Surrogate-model predictions

When Zn on the Mg site beside Y in place of one Mg atom in MgO (Fm-3m) is calculated with surrogate HSE06 (remark: shallow levels aren't counted), the +1/0 thermodynamic level (from VBM) is 5.78 eV.
We ran ML-predicted HSE06 on a Zn atom occupying a Ge site beside an Al atom occupying a Ge site in hexagonal GeO2 (remark: shallow levels aren't counted) and found that its (-1/-2) level measured from the valence band maximum is 2.81 eV.
We ran ML-HSE06 on substitutional Lu on the Hf site as a nearest neighbour of one B atom in place of a host Hf atom in monoclinic HfO2 (P21/c) (remark: shallow levels aren't counted) and found that its 0/-2 charge-state transition energy above the VBM is 1.36 eV.
When the 1NN complex of a single Ga vacancy with Mg substituting for Ga in zinc-blende GaP is calculated with surrogate HSE06 (remark: shallow levels aren't counted), the (-1/-2) level measured from the valence band maximum is 0.82 eV.
We ran surrogate HSE06 on the 1NN complex of an interstitial H atom with a single Sc atom replacing Ga in zinc-blende GaSb (remark: shallow levels aren't counted) and found that its transition level for +1/-1 relative to the VBM is 0.47 eV.
When Be on La's site next to Ta on La's site in hexagonal La2O3 (P-3m1) is calculated with ML-predicted HSE06 (remark: shallow levels aren't counted), the position of the +1/-1 level above the VBM is 4.51 eV.
When the first-neighbour pair formed by C on the O sublattice and the Al vacancy in theta-Al2O3 is calculated with ML-predicted HSE06 (remark: shallow levels aren't counted), the -3/-4 ionization level above the VBM is 5.41 eV.
We ran surrogate HSE06 on the first-neighbour pair formed by substitutional Be on the Al site and a single F atom replacing As in zinc-blende AlAs (F-43m) (remark: shallow levels aren't counted) and found that its (+1/-1) level measured from the valence band maximum is 1.39 eV.